Q: What does ML-r2SCAN+D3 give for amorphous Ga61Si18Sb21 (remark: a learned potential made the glass)?
A: The estimated bandgap without tail states is 1.5 eV.

Task: estimate the ML-hybrid DFT (HSE06) result for amorphous (SiO2)0.466(SrO)0.307(Al2O3)0.117(Ta2O5)0.11 (remark: a learned potential made the glass).
Answer: estimated E_g including tail states 5.3 eV

Task: estimate the ML-DFT (r2SCAN) result for amorphous (SiO2)0.611(Sc2O3)0.292(La2O3)0.097 (remark: a learned potential made the glass).
Answer: estimated E_g including tail states 4.3 eV

Q: What does ML-r2SCAN+D3 give for amorphous Ge16Si18Sb3Te49S14 (remark: a learned potential made the glass)?
A: The estimated bandgap without tail states is 1.3 eV.

Task: estimate the ML-DFT (r2SCAN) result for amorphous (La2O3)0.356(SiO2)0.485(Y2O3)0.159 (remark: a learned potential made the glass).
Answer: estimated E_g including tail states 4.4 eV

Q: What does ML-hybrid DFT (HSE06) give for amorphous Ge12Sb10Si7Te58S13 (remark: a learned potential made the glass)?
A: The estimated bandgap without tail states is 1.5 eV.

Task: estimate the ML-DFT (r2SCAN) result for amorphous Si49Ta45Y6 oxynitride with 24% N (remark: a learned potential made the glass).
Answer: estimated E_g including tail states 2.7 eV

Q: What does ML-r2SCAN+D3 give for amorphous Sb7Te24Se69 (remark: a learned potential made the glass)?
A: The estimated bandgap without tail states is 1.1 eV.

Q: What does ML-r2SCAN+D3 give for amorphous Ge7As24Sb12Te43Se14 (remark: a learned potential made the glass)?
A: The estimated bandgap without tail states is 1.1 eV.

Q: What does ML-r2SCAN+D3 give for amorphous Ge40Si18Te42 (remark: a learned potential made the glass)?
A: The estimated bandgap without tail states is 1.1 eV.

Task: estimate the ML-hybrid DFT (HSE06) result for amorphous Ge8Si10Te16S66 (remark: a learned potential made the glass).
Answer: estimated bandgap without tail states 2.4 eV

Q: What does ML-hybrid DFT (HSE06) give for amorphous Si50Al50 oxide (remark: a learned potential made the glass)?
A: The estimated E_g including tail states is 5.7 eV.

Task: estimate the ML-hybrid DFT (HSE06) result for amorphous Ge43Si11Se17S29 (remark: a learned potential made the glass).
Answer: estimated bandgap without tail states 1.9 eV

Q: What does ML-hybrid DFT (HSE06) give for amorphous Si63Ti37 oxide (remark: a learned potential made the glass)?
A: The estimated E_g including tail states is 4.7 eV.

Task: estimate the ML-hybrid DFT (HSE06) result for amorphous (MgO)0.55(SiO2)0.45 (remark: a learned potential made the glass).
Answer: estimated E_g including tail states 5.3 eV

Q: What does ML-DFT (r2SCAN) give for amorphous (Ga2O3)0.722(Al2O3)0.13(MgO)0.148 (remark: a learned potential made the glass)?
A: The estimated E_g including tail states is 3.2 eV.